ML-r²SCAN predicts that a neutral Sn vacancy defect (Vac_Sn) in TaSeSn [I4/mmm] (μ_Sn at the Sn-rich limit) has a unrelaxed formation energy of 1.49 eV. ML-r2SCAN, against HSE06's band edges gives a Cu interstitial (Cuᵢ) in tellurium trioxide (TeO₃) [P2₁/c] a defect's deepest level, from the nearer band edge of 0.93 eV. ML-r2SCAN+rVV10 gives P63/mmc Li3P(0001) on P63/mmc MoTe2(0001), fit 2 an interface dipole of -1.12 eV. ML-r2SCAN+rVV10 predicts that C₁₀Ga₉ClN₄OS [P1̄] has a distance to the next valence band of 0.086 eV. ML-r²SCAN predicts that KCa2YAl7Pd4 [R-3m] has a reflectance (550 nm) of 52.8 %. ML-r²SCAN gives UOs2Ge2 [I4/mmm] a mean interband ε2 from 800 to 2500 nm of 28.4. ML-r²SCAN gives InAc3Fe2Ga2O12 [R32] a largest atomic moment of 3.85 μB. ML-r2SCAN+rVV10 gives K2Bi4O7 [P21] a volume of 19.3 Å³ per atom. ML-r2SCAN+rVV10 and r2SCAN gives CdSe [P63mc] a largest harvesting figure of 1.26 GPa. ML-r²SCAN predicts that Nb₅B₂P [I4/mcm] has a states at Fermi level of 0.239 per eV per atom. ML-r²SCAN gives Cu₃SnCo₇ [P2₁/m] a Debye temperature of the mean phonon frequency of 352 K. ML-r2SCAN, against HSE06's band edges predicts that Cu at the Ga position (Cu_Ga) in gallium oxide (Ga₂O₃) [C2/m] has a defect's deepest level, from the nearer band edge of 1.64 eV.